# Output of a DFT surrogate for known or invented materials

| Crystal | Space group | System | Method | Remark | Result |
|---|---|---|---|---|---|
| hexagonal yttrium iron silicide Y6FeSi2 | P-62m, No. 189 | - | ML-r2SCAN | - | G-modulus 37 GPa |
| MgV2PtO7 | P-1 | - | ML-HSE06 | - | optical permittivity ε_opt 4.8 |
| (130)-oriented orthorhombic intermetallic Li2Rh3In5 surface | Ibam, No. 72 | - | ML-r2SCAN | - | work function φ 3.9 eV |
| (22-3)-oriented monoclinic barium manganese oxide Ba2Mn2O5 surface | C2, No. 5 | from the bulk band edges | ML-r2SCAN | - | VBM depth below vacuum 4.2 eV |
| monoclinic thorium hafnium oxide Th2HfO6 | P2/c, No. 13 | neutral vacancy on the Hf sublattice, Hf-rich chemical potentials | ML-r2SCAN | - | energy of formation 15.8 eV |
| orthorhombic dinickel silicide (100) contact to tetragonal calcium hydride iodide (001) | - | - | ML-r2SCAN+rVV10 with HSE06 band edges | this method failed a lab check | φBn 1.0 eV |
| I4/mmm Ca4As2O(101) on Cmcm AgCuS(010) | - | - | ML-r2SCAN+rVV10 | this method failed a lab check | work of separation per unit area 1.2 J m-2 |
| orthorhombic intermetallic RbSnBi | C2221, No. 20 | - | ML-r2SCAN | - | static relative permittivity 19 |